# Values estimated by a neural network for possibly hypothetical materials

Within ML-DFT-r2SCAN, an amorphous SiO2–HfO2 dielectric stack incorporating a layer of Be–Ce–O with cation fractions of 50% Be and 50% Ce (remark: a learned potential made the glass; this method failed a lab check; the HfO2 is largely crystalline) is found to have a Vt shift of -0.318 V.
an amorphous SiO2–HfO2 dielectric stack incorporating a layer of Sn–Eu–O with cation fractions of 75% Sn and 25% Eu was studied in ML-DFT-r2SCAN (remark: a learned potential made the glass; this method failed a lab check; the HfO2 is largely crystalline), where its Vt shift equals -0.118 V.
Within ML-DFT-r2SCAN, an amorphous SiO2–HfO2 dielectric stack incorporating a layer of La–C–O with cation fractions of 75% La and 25% C (remark: a learned potential made the glass; this method failed a lab check; the HfO2 is largely crystalline) is found to have a Vt shift of -0.615 V.
Within ML-DFT-r2SCAN, an amorphous SiO2–HfO2 dielectric stack incorporating a layer of Ga–Ge–O with cation fractions of 75% Ga and 25% Ge (remark: a learned potential made the glass; this method failed a lab check; the HfO2 is largely crystalline) is found to have a Vt shift of 0.111 V.
an amorphous SiO2–HfO2 dielectric stack incorporating a layer of Cs–Gd–O with cation fractions of 50% Cs and 50% Gd was studied in ML-DFT-r2SCAN (remark: a learned potential made the glass; this method failed a lab check; the HfO2 is largely crystalline), where its Vt shift equals -1.185 V.
Within ML-DFT-r2SCAN, amorphous SiO2/HfO2 with an oxide layer of 75% Ra and 25% Lu (remark: a learned potential made the glass; this method failed a lab check; the HfO2 is largely crystalline) is found to have a Vt shift of -0.906 V.
an amorphous SiO2–HfO2 dielectric stack incorporating a layer of Ge–Na–O with cation fractions of 75% Ge and 25% Na was studied in ML-DFT-r2SCAN (remark: a learned potential made the glass; this method failed a lab check; the HfO2 is largely crystalline), where its Vt shift equals -0.555 V.
Within ML-DFT-r2SCAN, an amorphous SiO2–HfO2 dielectric stack incorporating a layer of Tl–La–O with cation fractions of 75% Tl and 25% La (remark: a learned potential made the glass; this method failed a lab check; the HfO2 is largely crystalline) is found to have a Vt shift of -1.061 V.